Estimates, from a fitted model

For each compound: ML-estimated zero-frequency dielectric constant; ML-estimated fundamental gap [eV]
Ca0.7Zn0.3V2O6 (calcium zinc vanadium oxide) is 10.6, 2.50
SrSn0.2Ti0.8O3 (strontium tin titanium oxide) is 126, 3.32
Zr3Be2Cl16 is 5.8, 4.72
PbS2 (lead sulfide) is 63, 1.08
Cr2Sn4W2Se13 is 22.8, 0.52
Gd0.3Er0.7VO4 (gadolinium erbium vanadium oxide) is 11.2, 3.61
Mg0.9Zn0.1WO4 (magnesium zinc tungsten oxide) is 12.6, 4.10
Lu1.7Yb0.3O3 is 14.4, 4.78
Rb2H6Au10O19 is 7.3, 2.02
Sm3Be2F13 is 7.8, 9.92
Yb2GdSc2NbO10 is 23.5, 3.52
F is 2.82, 6.13
LuScO3 (lutetium scandium oxide) is 24.1, 5.90
AgV0.4Nb0.6O3 (silver vanadium niobium oxide) is 36.1, 2.37
LiBPbO4 is 11.0, 2.87
Sr4ScAsO8 is 14.5, 4.69
SrLiPO4 is 8.8, 7.70
TaBSe4 (I41/amd) is 13.5, 1.46
Rb2BaP2O7 is 8.0, 6.81
Li2SF6 is 7.0, 5.72
LiMgPS4 (Cmcm) is 8.7, 3.48
Cs1.95Rb0.05O (cesium rubidium oxide) is 10.2, 1.66
GdTiNbO6 (gadolinium titanium niobium oxide) (Pnma) is 35.9, 3.63
TiNdSbO6 is 20.5, 3.40
CaPb3O4 is 18.7, 2.62
GaCl3O12 is 5.8, 7.26
Ba2PrHf3NbO12 is 28.9, 3.95
Sr2Al2GeO7 is 8.9, 5.75
Cs2Mg2O12S3 is 6.1, 7.49
AgTa0.11Nb0.89O3 (silver tantalum niobium oxide) is 202, 2.79
LuScWO6 is 20.6, 3.84
Mg2HoTaO6 (magnesium holmium tantalum oxide) is 17.6, 4.91